Approximate values from a learned model for real and hypothetical materials.

With ML-DFT-HSE06, we obtain for SmInAl2O6 [P-3m1] (remark: 4f levels left out) a predicted VBM–CBM gap of 4.82 eV.
With ML-DFT-HSE06, we obtain for PbC2O3 [Pbca] a predicted VBM–CBM gap of 4.07 eV.
Calculations on Mo20FeV42 [Pmma] with ML-DFT-HSE06 yield a predicted VBM–CBM gap of 0.00 eV.
With ML-DFT-HSE06, we obtain for Cs3Ga10Sb4As7 [Pbcn] a predicted VBM–CBM gap of 0.84 eV.
Calculations on BaPr2Lu2O7 [P2_1] with ML-DFT-HSE06 (remark: 4f levels left out) yield a predicted VBM–CBM gap of 5.49 eV.
Calculations on ordered In0.125Ga0.875Sb [F-43m] with ML-DFT-HSE06 yield a predicted VBM–CBM gap of 0.61 eV.
With ML-GW (G0W0@HSE06), we obtain for K2Sr(O2)2 [I4/mmm] a predicted VBM–CBM gap of 5.73 eV.
With ML-DFT-HSE06, we obtain for Li2BeGeS4 [Pc] a predicted VBM–CBM gap of 3.82 eV.
With ML-DD-r2SCANH with spin-orbit coupling, we obtain for Zn7(CN2)6(OH)F [Imm2] a predicted VBM–CBM gap of 5.54 eV.
Calculations on Ni3CoO4 [Cmmm] with ML-DFT-HSE06 yield a predicted VBM–CBM gap of 3.83 eV.
With ML-DFT-HSE06, we obtain for Cs4BeBiSb [R3m] a predicted VBM–CBM gap of 1.34 eV.
With ML-DFT-HSE06, we obtain for PbBO3 [R-3] a predicted VBM–CBM gap of 2.42 eV.
Calculations on Ba9Y3SeS28 [R3m] with ML-DFT-HSE06 yield a predicted VBM–CBM gap of 1.13 eV.
With ML-DFT-HSE06, we obtain for KNaTaWO6 [R3m] a predicted VBM–CBM gap of 0.00 eV.
With ML-DFT-HSE06, we obtain for ordered ZnSe0.75S0.25 [Pmm2] a predicted VBM–CBM gap of 2.52 eV.
Calculations on ordered Sn0.25Si0.75Ti [Pmc2_1] with ML-G0W0 with spin-orbit coupling yield a predicted VBM–CBM gap of 0.48 eV.
With ML-DFT-HSE06, we obtain for Y2LuCu3Sn3S9 [Cmcm] a predicted VBM–CBM gap of 1.77 eV.
With ML-DFT-HSE06, we obtain for Ca7Mg7BSe14S [R3m] a predicted VBM–CBM gap of 1.28 eV.
With ML-DFT-HSE06, we obtain for CoF2 [C2] a predicted VBM–CBM gap of 4.95 eV.
Calculations on C18H15ISn [P-1] with ML-DD-RSH-CAM with spin-orbit coupling yield a predicted VBM–CBM gap of 4.71 eV.
With ML-DFT-HSE06, we obtain for K2Ti2UTe6 [C2/m] a predicted VBM–CBM gap of 0.77 eV.
With ML-DFT-HSE06, we obtain for Ni3Be4P4Te [R-3m] a predicted VBM–CBM gap of 0.00 eV.
With ML-DFT-HSE06, we obtain for Ca5YCr6GaSi8 [I4/mcm] a predicted VBM–CBM gap of 0.00 eV.
Calculations on UNBr [P4/nmm] with ML-DFT-HSE06 yield a predicted VBM–CBM gap of 1.69 eV.
With ML-DFT-HSE06, we obtain for SmLiTiO4 [P-42_1m] (remark: 4f levels left out) a predicted VBM–CBM gap of 4.29 eV.
With ML-DFT-HSE06, we obtain for Cs2Sb4O11 [C2/m] a predicted VBM–CBM gap of 3.75 eV.
With ML-DFT-HSE06, we obtain for Na2CrTi2S6 [C2/m] a predicted VBM–CBM gap of 1.02 eV.
Calculations on La2TiVS6 [P21/c] with ML-DFT-HSE06 yield a predicted VBM–CBM gap of 1.16 eV.
Calculations on Cs4NiPdSbAu3 [Amm2] with ML-DD-RSH-CAM with spin-orbit coupling yield a predicted VBM–CBM gap of 1.71 eV.
With ML-DFT-HSE06, we obtain for CsTl2NpO5 [Cc] a predicted VBM–CBM gap of 2.46 eV.
With ML-DFT-HSE06, we obtain for Ca2FeCu3O4 [P-3m1] a predicted VBM–CBM gap of 1.57 eV.
Calculations on La2SnSe [I-42d] with ML-DFT-HSE06 yield a predicted VBM–CBM gap of 0.00 eV.